However they are worded, all statements below give machine-learned estimates of the named method's results, not calculations or measurements. Some random noise has been added.

The predicted neutral binding energy (referenced to the two isolated neutral defects, positive if pairing is favoured) for an empty In lattice site paired with substitutional Ta on the In site at nearest-neighbour distance in In0.5Ga0.5As, with In and Ga in alternate (001) planes (the real alloy is mostly random), using surrogate HSE06, is 1.3 eV.
Note that the surrogate HSE06 binding energy (cost of moving the two defects far apart, all species neutral) for a single Hf atom replacing Si as a nearest neighbour of Re on the Si sublattice in SiGe, ordered as zinc blende (the real alloy is random) is 0.58 eV.
The pairwise binding energy obtained with surrogate HSE06 for a pair of adjacent defects in zinc-blende ZnS comprising Ca at a site normally held by Zn and one C atom in an interstitial position (remark: all defects neutral) is 0.7 eV.
For Nb occupying one Ge site and interstitial Li on neighbouring sites in SiGe, ordered as zinc blende (the real alloy is random), we find the surrogate HSE06 complex binding energy (sum of the two neutral formation energies minus that of the neutral pair) to be 1.2 eV.
Method: surrogate HSE06; property: defect binding energy (pair and separate parts all uncharged, positive means bound); structure: the first-neighbour pair formed by Sn on the Ge sublattice and one Ru atom in an interstitial position in quartz-type GeO2; value: 0.9 eV.
The surrogate r2SCAN+rVV10 number for the work of separation of Sn(100) on Hf-ended orthorhombic perovskite-type SrHfO3(101) with F at a dose of 1.2e15 cm^-2 trapped beneath the film (remark: this method failed a lab check: a work of adhesion's change between two substrates) is 1.28 J/m2.
For the Ga(010)/Y2O3(110) (bixbyite structure) stack with H at an areal density of 11.4 nm^-2 between the layers (remark: this method failed a lab check: a work of adhesion's change between two substrates), we find the surrogate r2SCAN+rVV10 relaxed separation work to be about 0.70 J/m2.
Density functional theory with surrogate r2SCAN puts the dopant segregation energy (positive if the dopant prefers the semiconductor interior to every interface site) for the S_i defect placed at the V3Sn-on-Si(110) interface (remark: an idealized interface) at -2.3 eV.
Within surrogate HSE06, the binding energy (cost of moving the two defects far apart, all species neutral) for SiGe, ordered as zinc blende (the real alloy is random) containing S at a site normally held by Si and a vacancy on the Si sublattice as nearest neighbours comes to 2.3 eV.
